compound; method; result
I4/mmm Ba3In2O6(001)/I-42d AgInS2(110) junction; ML-r²SCAN+rVV10 with HSE06 band edges; E_v(Ba3In2O6) - E_v(AgInS2) -0.91 eV
Fm-3m BaO(100) on P4mm BaTiO3(210); ML-r²SCAN+rVV10 with HSE06 band edges; E_v(BaO) - E_v(BaTiO3) 0.22 eV
Fm-3m Na2S(110)/P4_2/mnm NiF2(100) junction; ML-r²SCAN+rVV10 with HSE06 band edges; E_v(Na2S) - E_v(NiF2) 1.73 eV
Fm-3m BaTe(100) on Amm2 BaTiO3(010), fit 3; ML-r²SCAN+rVV10 with HSE06 band edges; E_v(BaTe) - E_v(BaTiO3) 2.51 eV
P2_1/c Sr2B2O5(101)/P4_2/nmc HfO2(101) junction; ML-r²SCAN+rVV10 with HSE06 band edges; E_v(Sr2B2O5) - E_v(HfO2) 0.16 eV
C2/m Al2O3(100)/Ima2 Sr2In2O5(100) junction; ML-r²SCAN+rVV10 with HSE06 band edges; E_v(Al2O3) - E_v(Sr2In2O5) -2.55 eV
Pnma ThS2(001)/Pmn2_1 Cu2CdSiS4(010) junction; ML-r²SCAN+rVV10 with HSE06 band edges; E_v(ThS2) - E_v(Cu2CdSiS4) 0.21 eV
P-3m1 CaO2H2(0001)/Pnma LaAsTe(101) junction; ML-r²SCAN+rVV10 with HSE06 band edges; E_v(CaO2H2) - E_v(LaAsTe) -3.79 eV